Neural-network predictions for known or invented materials (not simulated directly):

With ML-DFT-r2SCAN, we obtain for ordered TiSi$_{0.375}$Sn$_{0.5}$Ge$_{0.125}$ (space group P4$_{2}$mc) a mean sound speed of 3.75 km/s.
With ML-DFT-r2SCAN, we obtain for La3Zn2Ta3 (space group Cmcm) a mean sound speed of 1.75 km/s.
Calculations on KAlO$_{2}$ (space group Pna2$_{1}$) with ML-DFT-r2SCAN yield a mean sound speed of 4.19 km/s.
With ML-DFT-r2SCAN, we obtain for BaSr$_{4}$Mg$_{6}$Ga$_{3}$AgPt (space group Amm2) a mean sound speed of 2.28 km/s.
Calculations on CaRu4Ga12 (space group Im-3) with ML-DFT-r2SCAN yield a mean sound speed of 2.77 km/s.
Calculations on Y$_{3}$Sc$_{3}$IrPtCu (space group P-6) with ML-DFT-r2SCAN yield a mean sound speed of 1.90 km/s.
Calculations on UZrSn (space group P-62m) with ML-DFT-r2SCAN yield a mean sound speed of 2.31 km/s.
Calculations on GdAu$_{2}$B$_{2}$ (space group Fddd) with ML-DFT-r2SCAN yield a mean sound speed of 2.06 km/s.
With ML-r2SCAN+rVV10, we obtain for Pr$_{21}$ZnC$_{7}$Cl$_{37}$ (space group Pnnm) a mean sound speed of 2.37 km/s.
Calculations on Sr$_{3}$Al$_{2}$Zn$_{3}$In$_{2}$Fe$_{3}$ (space group C2/m) with ML-DFT-r2SCAN yield a mean sound speed of 2.55 km/s.
Calculations on Zr$_{3}$Ir$_{2}$In (space group P4/mmm) with ML-DFT-r2SCAN yield a mean sound speed of 2.52 km/s.
Calculations on NaSr$_{3}$SbO$_{6}$ (space group R-3c) with ML-DFT-r2SCAN yield a mean sound speed of 3.73 km/s.
With ML-DFT-r2SCAN, we obtain for Gd3CO2 (space group Immm) a mean sound speed of 3.50 km/s.
Calculations on SrSc$_{4}$Rh$_{5}$ (space group P4/mmm) with ML-DFT-r2SCAN yield a mean sound speed of 2.88 km/s.
Calculations on Zn$_{7}$Ti (space group I-4) with ML-DFT-r2SCAN yield a mean sound speed of 2.45 km/s.
With ML-DFT-r2SCAN, we obtain for TiCo$_{7}$Cu$_{8}$Si$_{7}$Ru (space group R-3m) a mean sound speed of 3.66 km/s.